Throughout this document, values are a machine-learned model's estimates of what the named functional would produce, not calculations or measurements. Some random noise has been added.

The table lists the ML-HSE06 association energy (energy released on pairing, with all species neutral) for a complex of a single Cu interstitial and substitutional La on the Si site at nearest-neighbour separation in Si (Fd-3m) as 2.2 eV.
For a single Se atom replacing Ge immediately neighbouring an extra Li atom between lattice sites in germanium, we find the ML-HSE06 neutral-state binding energy to be about 0.4 eV.
Note on germanium containing Ti at an interstitial site attached to the vacancy-centred Sn2V cluster: interstitial trapping energy (energy before capture minus energy after, neutral charge states throughout) with ML-HSE06 is 2.4 eV.
For a system consisting of an interstitial Ni atom attached to a monovacancy with three Ga substituted in its first shell in silicon, the ML-HSE06 trap binding energy (last interstitial only, all species neutral, positive if trapped) is 1.9 eV.
For reference, the ML-HSE06 total cluster binding energy for the Bi3GeV cluster in Si (remark: all defects neutral) is 5.9 eV.
